Hf3Ga/a-Al2O3 gate stack, with 2 O/nm² at the interface; ML-r2SCAN meta-GGA (remark: a learned potential made the glass; this method failed a lab check); gate electrode EWF: 3.7 eV
PdS2 monolayer contacted by RuO2(110); ML-r2SCAN+rVV10 with HSE06 band edges (remark: this method failed a lab check); φBn: 1.2 eV
Rb4PbS4 (P-1); ML-r2SCAN meta-GGA; conduction-band effective mass: 0.6 m0
Cs8TeMo3O12 (P-1); ML-HSE06 hybrid DFT; ΔHf: -1.9 eV atom⁻¹
amorphous Ga75Ni25 oxide; ML-r2SCAN+rVV10 (remark: a learned potential made the glass); modulus of elasticity: 113 GPa
ErPt3/Si(100) metal-semiconductor junction, with segregated H; ML-r2SCAN with HSE06 band edges (remark: this method failed a lab check; 4f levels left out); φBn: 0.6 eV
K25Zn2Ga3Sn5 (Cm); ML-r2SCAN meta-GGA; plasma frequency ωp: 1.3 eV
LaIrPdGe2 (P4/nmm); ML-r2SCAN meta-GGA; incompressibility: 137 GPa
HfMoO5 (P4/n); ML-r2SCAN+U; incompressibility: 57 GPa
film of Rh(111) [Fm-3m] on MgAl2O4(110) [Fd-3m]; ML-r2SCAN+rVV10 with HSE06 band edges (remark: this method failed a lab check); φBn: 3.7 eV
44Bi2O3-30Al2O3-26P2O5 glass (mol%); ML-r2SCAN meta-GGA (remark: a learned potential made the glass); static dielectric constant: 14
Bi3FeO6 (Cmc2_1); ML-r2SCAN+U and HSE06; static dielectric constant: 39
Zr5Ge2As (I4/mcm); ML-r2SCAN meta-GGA; incompressibility: 131 GPa
Mg9Cu7Ag8Pd3Au7 (Pm); ML-r2SCAN meta-GGA; modulus of elasticity in shear: 34 GPa
MoTe2(0001) [P6_3/mmc] on top of Rb2Se(111) [Fm-3m]; ML-r2SCAN+rVV10 (remark: this method failed a lab check); interface separation energy: 0.2 J m-2
In0.0625Ga0.9375As0.6875Sb0.3125/GaAs heterostructure, strained to InAs0.5P0.5 (001); ML-HSE06+SOC (remark: this method failed a lab check); valence-band offset (In0.0625Ga0.9375As0.6875Sb0.3125 minus GaAs): 0.1 eV